ML estimates for materials that may not exist:

ML-HSE06 run on C13H12CrO5 (space group #2) finished: electronic permittivity = 2.92
ML-r2SCAN run on double perovskite Ba2MgTeO6 finished: electronic permittivity by r2SCAN = 3.73